Estimates, from a fitted model

Typical ML-estimated volume per atom V₀ of Si4PbO9: 12.99 Å³
Typical ML-estimated volume per atom V₀ of Cs1 F5 Fe2 O3 Ta1: 14.92 Å³
Typical ML-estimated high-frequency relative permittivity of Ba3 Br2 O5 Yb2 [I4/mmm]: 3.3
Typical ML-estimated heat of formation of F2 Ga2 O4 Si1: -2.73 eV per atom
Typical ML-estimated refractive index of SiSeS (R3m): 2.15
Typical ML-estimated energy gap of Na2Al2SiSe6: 2.06 eV
Typical ML-estimated energy gap of Al3 Be3 Cl18 Ga1: 6.19 eV
Typical ML-estimated Debye temperature Θ_D of PrN5: 430 K
Typical ML-estimated indentation hardness of I4/mmm Sr0.96Ba0.04Co2P2: 5.3 GPa
Typical ML-estimated thermal conductivity of AgScSe2: 2.11 W/(m K)
Typical ML-estimated energy gap of Ag1 P1 S3 Sn1: 2.51 eV
Typical ML-estimated melting point of Sm2 Sr1 Te4: 2346 K
Typical ML-estimated energy gap of Ag1 Al1 Cl4 O6 S3: 4.18 eV
Typical ML-estimated heat of formation of O8 Pd1 Sr6: -2.69 eV per atom
Typical ML-estimated volume per atom V₀ of ZnH6C7BrN5: 12.52 Å³
Typical ML-estimated unit-cell parameter a of Fe1 Pd2 Sn1 [Fm-3m]: 6.66 angstroms